Surrogate-model predictions

surrogate r²SCAN+rVV10 predicts that a film of Tl(0001) on LaGaO3(120) (orthorhombic perovskite structure) (remark: this method failed a lab check: a work of adhesion's change between two substrates) has a work of separation of 0.65 J/m2.
surrogate r²SCAN+rVV10 gives hexagonal Ru(10-10) on a cubic LaMg3(110) substrate a work of separation of 3.57 J/m2.
surrogate r²SCAN+rVV10 predicts that a film of Pt(001) on MoO2(010) (tugarinovite structure) (remark: this method has passed no lab check, and failed one on pairs that react) has a work of separation of 1.62 J/m2.
surrogate r²SCAN+rVV10 predicts that trigonal Ta2N(0001) on a cubic NdZn(110) substrate has a work of separation of 3.39 J/m2.
surrogate r²SCAN+rVV10 gives cubic NdPt2(110) on a hexagonal AlTi4N3(0001) substrate a work of separation of 4.27 J/m2.
surrogate r²SCAN+rVV10 gives cubic CaO(100) on a tetragonal ZnF2(100) substrate a work of separation of 0.58 J/m2.
surrogate r²SCAN+rVV10 predicts that cubic PtAl(110) on a hexagonal Be(0001) substrate has a work of separation of 3.1 J/m2.
surrogate r²SCAN+rVV10 gives cubic LuIr2(100) on a hexagonal ZnO(10-10) substrate (remark: this method failed a lab check: work of separation) a work of separation of 2.92 J/m2.